Approximate values: calculated results with some random noise added.

With the approximate HSE06 functional, the partition energy (inside Al0.25Ga0.75N less inside GaN) for Si replacing Al or Ga at the interface of Al0.25Ga0.75N grown on GaN(0001) (2.85 x 10^14 cm^-2) works out to about 0.07 eV.
Using approximate HSE06, we find that the partition energy (inside In0.5Al0.5As less inside In0.5Ga0.5As) for Sb in place of As at the interface of In0.5Al0.5As on In0.5Ga0.5As(001) (1.44×10¹⁴ per cm²) is about 0.1 eV.
Within the approximate HSE06 approximation, the partition energy (inside In0.5Al0.5P less inside In0.5Ga0.5P) for an interstitial chlorine atom at the interface of In0.5Al0.5P grown on (001)-oriented In0.5Ga0.5P (1.55 x 10^14 cm^-2) takes the value -0.2 eV.
Applied to Bi in place of N at the interface of Al0.25Ga0.75N on GaN(0001) (2.85×10¹⁴ per cm²), approximate HSE06 gives the partition energy (inside Al0.25Ga0.75N less inside GaN) as 0.3 eV.
This section concerns the Ge/Si(001) heterojunction with Li incorporated interstitially at the interface (1.69 x 10^14 cm^-2), whose partition energy (inside Ge less inside Si) in approximate HSE06 is -0.07 eV.
Our approximate HSE06 estimate of the partition energy (inside Ge less inside Si0.25Ge0.75) for carbon replacing germanium or silicon at the interface between the Ge layer and the Si0.25Ge0.75(001) substrate (1.59 x 10^14 cm^-2) (remark: the alloy is an ordered stand-in) is about 0.19 eV.
At the approximate r2SCAN level, the partition energy (inside In0.5Al0.5As less inside In0.5Ga0.5As) for N in place of As at the interface of In0.5Al0.5As on In0.5Ga0.5As(001) (1.44×10¹⁴ per cm²) is about -0.79 eV.
For the N-on-As substitutional defect at the interface of Al0.25Ga0.75As on (001)-oriented GaAs (1.56 x 10^14 cm^-2), the partition energy (inside Al0.25Ga0.75As less inside GaAs) at the approximate r2SCAN level of theory is -0.3 eV.
Note that the approximate r2SCAN partition energy (inside Al0.5Ga0.5As less inside GaAs) for Be replacing Al or Ga at the interface of Al0.5Ga0.5As grown on GaAs(001) (1.56 x 10^14 cm^-2) is about 0.12 eV.
For a system consisting of Mg replacing Al or Ga at the interface of AlAs grown on GaAs(001) (1.56 x 10^14 cm^-2), the approximate HSE06 partition energy (inside AlAs less inside GaAs) is 0.20 eV.
Based on approximate r2SCAN, the partition energy (inside AlN less inside GaN) for an interstitial copper atom at the interface of AlN grown on (0001)-oriented GaN (2.85 x 10^14 cm^-2) is estimated at about 0.80 eV.
For Zn in place of Ge or Si at the interface of Ge on Si0.25Ge0.75(001) (1.59×10¹⁴ per cm²) (remark: the alloy is an ordered stand-in), the partition energy (inside Ge less inside Si0.25Ge0.75) expected from approximate r2SCAN is about -0.12 eV.
The partition energy (inside Al0.25Ga0.75N less inside GaN) obtained with approximate r2SCAN for In replacing Al or Ga at the interface of Al0.25Ga0.75N grown on GaN(0001) (2.85 x 10^14 cm^-2) is -0.14 eV.
The table lists the approximate r2SCAN partition energy (inside Ge less inside Si0.25Ge0.75) for Cl in an interfacial interstitial site of the Ge-on-Si0.25Ge0.75(001) heterostructure (1.59 x 10^14 cm^-2) (remark: another sort of site lies lower; the alloy is an ordered stand-in) as 0.01 eV.
At the approximate r2SCAN level, the partition energy (inside Si less inside Si0.75Ge0.25) for O as an interstitial at the interface of Si on Si0.75Ge0.25(001) (1.66×10¹⁴ per cm²) (remark: the alloy is an ordered stand-in; a nearly equal site gives another shift) is 0.03 eV.
The predicted partition energy (inside Al0.25Ga0.75As less inside GaAs) for an interstitial hydrogen atom at the interface of Al0.25Ga0.75As grown on (001)-oriented GaAs (1.56 x 10^14 cm^-2), using approximate HSE06, is about -0.03 eV.
Going by approximate r2SCAN, the partition energy (inside In0.5Al0.5As less inside In0.5Ga0.5As) for Mg_Al, Mg_Ga or Mg_In at the In0.5Al0.5As/In0.5Ga0.5As(001) interface (1.44 x 10^14 cm^-2) should be about 0.1 eV.
The approximate r2SCAN result for the partition energy (inside In0.5Ga0.5As less inside InP) of O replacing As or P at the interface of In0.5Ga0.5As grown on InP(001) (1.43 x 10^14 cm^-2) is about 0.16 eV.
